Rough figures, taken from calculations and perturbed at random

Calculations on Si on Al's site next to a vacancy of Al in wurtzite AlN with approximate HSE06 yield a -1/-2 level relative to the VBM of 2.84 eV.
Calculations on a single Sc atom replacing Hf adjacent to the N_O substitutional defect in monoclinic HfO2 with approximate HSE06 yield a complex binding energy for total charge +1 of 0.67 eV.
Calculations on the Mn_Ga-V_Ga complex in wurtzite GaN with approximate HSE06 yield an energy gain upon Mn_Ga(+1) + v_Ga(0) → Mn_Ga–v_Ga(+1) of 0.94 eV.
With approximate r2SCAN, we obtain for the interstitial He atom in fcc Ni a kinetic barrier to long-range diffusion (in all three dimensions) of 0.03 eV.
Calculations on the first-neighbour pair formed by a single O vacancy and Si at a site normally held by Sc in bixbyite Sc2O3 with approximate HSE06 yield a transition level above valence band (+2/+1) of 3.97 eV.
With approximate HSE06, we obtain for the V_Al-H_i complex in theta-Al2O3 in C2/m a binding energy of the neutral pair of 6.28 eV.
With approximate HSE06, we obtain for In on Ga's site next to a vacancy of Ga in β-Ga2O3 in C2/m (remark: In_Ga–v_Ga can rearrange into a lower defect; the host may rearrange around v_Ga(-2); v_Ga can rearrange into a lower defect) a binding energy of the pair in charge state -2 of 0.16 eV.
Calculations on the F_C-Ti_Si pair in 4H-SiC with approximate HSE06 yield a pair binding energy at total charge +1 of 0.47 eV.